Estimates for ideal, clean interfaces

Formula; Theory; Remark; Work of separation [J/m²]
Tl(0001)/La-terminated X1 oxyorthosilicate-structured La2SiO5(010); estimated r²SCAN+rVV10; this method failed a lab check: a work of adhesion's change between two substrates; 0.6
WS2(0001) with a PdF4(010) overlayer; estimated r²SCAN+rVV10; -; 0.8
SrMg(100) with a hexagonal NbN(10-10) overlayer; estimated r²SCAN+rVV10; -; 2.1
SrRuO3(010) with a TaMoN(001) overlayer; estimated r²SCAN+rVV10; -; 2
CaMg2N2(10-11) with a Li2Te(110) overlayer; estimated r²SCAN+rVV10; -; 0.5
P42/mnm MoO2(101) on Fd-3m C(110); estimated r²SCAN+rVV10; this method failed a lab check: work of separation; 2.9
Fe(110)/ruthenium diboride-structured OsB2(110); estimated r²SCAN+rVV10; this method has passed no lab check, and failed one on pairs that react; 4.5
LiI(111) with a CaSb2O6(10-12) overlayer; estimated r²SCAN+rVV10; -; 0.8
Zr(0001)/rutile-structured RuO2(100); estimated r²SCAN+rVV10; this method has passed no lab check, and failed one on pairs that react; 5.8
Ta2C(01-11) with a NbGa3(101) overlayer; estimated r²SCAN+rVV10; -; 3.3
WTe2(001) with a TaRu(101) overlayer; estimated r²SCAN+rVV10; -; 1.5
F-43m CdSe(110) on I-42d CuAlS2(110); estimated r²SCAN+rVV10; -; 0.5
FeAs2(101) with an YB6(110) overlayer; estimated r²SCAN+rVV10; this method failed a lab check: work of separation; 2.2
Ti(0001)/rock salt-structured HfN(001); estimated r²SCAN+rVV10; this method has passed no lab check, and failed one on pairs that react; 3.6
Ta4AlC3(0001) with a NbGe2(10-10) overlayer; estimated r²SCAN+rVV10; -; 3.8
Pnma PbBr2(001) on I-42d CaGeN2(101); estimated r²SCAN+rVV10; -; 1
Pbcn FeAl3Si2(001) on F-43m TiNiSn(100); estimated r²SCAN+rVV10; this method failed a lab check: work of separation; 3.2
IrO2(100) with an ErSb(100) overlayer; estimated r²SCAN+rVV10; -; 2.8
BaNiO3(11-20) with an InI(010) overlayer; estimated r²SCAN+rVV10; -; 0.8
Ba5Nb4O15(0001) with a Na3As(0001) overlayer; estimated r²SCAN+rVV10; -; 0.9
BAs(100) with a LaPb3(100) overlayer; estimated r²SCAN+rVV10; this method failed a lab check: work of separation; 1.9
CoGe2(110) with a MoC(10-10) overlayer; estimated r²SCAN+rVV10; -; 3.7
Sc(0001)/wolframite-structured InTaO4(−111); estimated r²SCAN+rVV10; this method failed a lab check: a work of adhesion's change between two substrates; 3.7
Cmcm YGe3(001) on Im-3m Cr(111); estimated r²SCAN+rVV10; -; 3.2
Nb2Se9(001) with an ilmenite-type CaSnO3(01-12) overlayer; estimated r²SCAN+rVV10; -; 1
SnSe(010) (Cmcm) with a RuO2(100) overlayer; estimated r²SCAN+rVV10; this method failed a lab check: work of separation; 0.7
Li2CN2(101) with a Ti3Se4(10-10) overlayer; estimated r²SCAN+rVV10; this method failed a lab check: work of separation; 1
ErAs(100) with a NiSi(001) overlayer; estimated r²SCAN+rVV10; -; 1.7
Al(111) on TaN-ended TaN(10−11) (tungsten carbide structure); estimated r²SCAN+rVV10; this method has passed no lab check, and failed one on pairs that react; 2.9
Mo5Si3(100) with a V3Ge(100) overlayer; estimated r²SCAN+rVV10; -; 4.6
LiTaO3(11-20) with a MgH2(100) overlayer; estimated r²SCAN+rVV10; -; 2.1
NbGa3(112) with a Bi3Se4(0001) overlayer; estimated r²SCAN+rVV10; -; 1.2